According to ML-r2SCAN meta-GGA, monoclinic La1 Sr6 Y1 in No. 12 has a Pugh's ductility index (B/G) of 1.80.

At the ML-r2SCAN meta-GGA level, orthorhombic Ca3 Ga1 Sb1 in No. 63 shows a Pugh's ductility index (B/G) of 1.54.

At the ML-r2SCAN+U level, rhombohedral B4 Ca1 Cr3 O12 in No. 155 shows a Pugh's ductility index (B/G) of 2.33.

According to ML-r2SCAN meta-GGA, Ta2Pd9Te in P4/mmm has a Pugh's ductility index (B/G) of 2.66.

At the ML-r2SCAN+rVV10 level, CaHfBi in I4/mmm shows a Pugh's ductility index (B/G) of 1.74.

According to ML-r2SCAN meta-GGA, tetragonal La2 Pt9 Sc1 in No. 123 has a Pugh's ductility index (B/G) of 2.90.

According to ML-r2SCAN meta-GGA, orthorhombic Au2 Ir1 Ta1 in No. 38 has a Pugh's ductility index (B/G) of 3.41.

At the ML-r2SCAN meta-GGA level, tetragonal Ca4 Ga3 In3 Zn10 in No. 115 shows a Pugh's ductility index (B/G) of 1.98.

At the ML-r2SCAN meta-GGA level, tetragonal Nb3 Pt2 W2 in No. 115 shows a Pugh's ductility index (B/G) of 2.40.

At the ML-r2SCAN+rVV10 level, Ba2SeS in I41/amd shows a Pugh's ductility index (B/G) of 1.73.

According to ML-r2SCAN meta-GGA, orthorhombic Mn1 Rh6 Zn5 in No. 71 has a Pugh's ductility index (B/G) of 2.31.

According to ML-r2SCAN meta-GGA, Cu3CoTe4 in P-43m has a Pugh's ductility index (B/G) of 2.38.

According to ML-r2SCAN+rVV10, monoclinic Al2 As3 Ba2 in No. 12 has a Pugh's ductility index (B/G) of 1.70.

At the ML-r2SCAN+rVV10 level, tetragonal Ir1 Mg1 Pd1 Te8 in No. 121 shows a Pugh's ductility index (B/G) of 2.59.

According to ML-r2SCAN meta-GGA, triclinic Ca2 Pd2 Rh1 in No. 2 has a Pugh's ductility index (B/G) of 2.70.

At the ML-r2SCAN meta-GGA level, Mg3TaPt4 in R-3m shows a Pugh's ductility index (B/G) of 3.86.